## hexagonal AuSn(10-11)/rhombohedral Bi2Te2S(0001) interface
ML-r2SCAN+rVV10 results
remark: this method failed a lab check
ideal work of separation (W_sep): 0.54 J m⁻²

## a-As68Te32
an ML model of a learned potential results
ρ: 5.11 g/cm3

## La4Mn2Br5(011) surface in Immm, orthorhombic
ML-r2SCAN+rVV10 results
E_vac − EF: 3.12 eV

## RbSc2Cu2Sb3 in P-3m1, trigonal
ML-HSE06 results
predicted band-gap energy: 0.00 eV

## Tl2KTiCl6 in P-1
ML-r2SCAN+U+rVV10 results
effective mass of a hole (m*h): 7.8 m_e

## Sc9Fe3W2O24 in P-1, triclinic
ML-G0W0 with spin-orbit coupling results
predicted band-gap energy: 3.32 eV

## MoRuBe in C2/m
ML-r2SCAN results
plasma energy: 4.82 eV

## MnPtTeO6 in P4/n, tetragonal
ML-r2SCAN+U results
modulus of rigidity (G): 69 GPa

## a-Al2O3-GeO2 (49.6 mol% GeO2, balance Al2O3)
ML-r2SCAN+rVV10 results
remark: a learned potential made the glass
ρ: 3.74 g/cm3

## I4/mmm NbGa3(001) on Fm-3m MgO(100)
ML-r2SCAN+rVV10 with HSE06 band edges results
remark: this method failed a lab check
Schottky barrier Φn: 3.10 eV

## InTa3O9 in P21, monoclinic, neutral vacant oxygen site, O-rich conditions
ML-r2SCAN results
defect formation enthalpy ΔHf: 4.52 eV

## Ca5AlMg in P4/mmm
ML-PBEsol results
resistivity ρ at 300 K: 30.7 micro-ohm cm

## C13H10O4Ra2 in P21/m, monoclinic
ML-r2SCAN+rVV10 results
effective mass of a hole (m*h): 6.0 m_e

## In0.8125Al0.1875As0.625P0.375/AlSb, strained to InP (001)
ML-HSE06 + spin-orbit coupling results
remark: this method failed a lab check
CBO (AlSb relative to In0.8125Al0.1875As0.625P0.375): 0.62 eV

## Pa2GeO6 in P21/m, monoclinic
ML-r2SCAN+rVV10 results
predicted band-gap energy: 2.01 eV

## ZnGa2TeSe3 in P1, triclinic
ML-r2SCAN and r2SCAN+rVV10 results
static dielectric constant κ: 10.2

## hexagonal Mg(0001)/cubic MgAl2O4(100) interface
ML-r2SCAN+rVV10 results
remark: this method failed a lab check
ideal work of separation (W_sep): 1.56 J m⁻²

## amorphous Al0.5Ba0.5O1.5N0.17 on GaN
ML-r2SCAN with hybrid band edges results
remark: a learned potential made the glass; this method failed a lab check
CBO (Al0.5Ba0.5O1.5N0.17 relative to GaN): 1.84 eV

## RaSc12Sn3Te2(001) surface in P4/mmm, tetragonal
ML-r2SCAN+D4 results
surface energy σ: 0.34 J m⁻²

## K2Pt3SiSe6 in P-3m1, trigonal, neutral vacant selenium site, Se-rich conditions
ML-r2SCAN+rVV10 results
defect formation enthalpy ΔHf: 2.63 eV

## a-BaO-SnO2-ZnO (31 mol% SnO2 and 8 mol% ZnO, balance BaO)
ML-r2SCAN+rVV10 results
remark: a learned potential made the glass
ρ: 5.73 g/cm3

## Cd3SiAs6 in P63/m, hexagonal, at T = 300 K
ML-r2SCAN+rVV10 results
lattice thermal conductivity without isotope scattering: 1.76 W m-1 K-1

## SrFe2(As2O7)2 in P-1, triclinic, at T = 300 K
ML-r2SCAN+U results
lattice thermal conductivity without isotope scattering: 2.20 W m-1 K-1

## MgPd6As in P4/mmm, tetragonal
ML-r2SCAN results
predicted band-gap energy: 0.00 eV